ML-DFT (PBEsol) gives cubic Nb5Zn3 [Im-3m] a shear modulus G of 51 GPa.
ML-r2SCAN meta-GGA predicts that trigonal P3N5 [P-3] has a shear modulus G of 100 GPa.
ML-r2SCAN meta-GGA predicts that YPdSb [P63mc] has a shear modulus G of 44.3 GPa.
ML-r2SCAN meta-GGA predicts that triclinic NaBaSb [P-1] has a shear modulus G of 16.5 GPa.
ML-r2SCAN meta-GGA predicts that MgHf4InC2 [P-6m2] has a shear modulus G of 78 GPa.
ML-r2SCAN+rVV10 predicts that orthorhombic NiTa4Te4 [Pbam] has a shear modulus G of 19.1 GPa.
ML-r2SCAN meta-GGA predicts that Mg2Fe3Au [P63/mmc] has a shear modulus G of 52 GPa.
ML-r2SCAN meta-GGA gives tetragonal MnCo4 [I4/mmm] a shear modulus G of 108 GPa.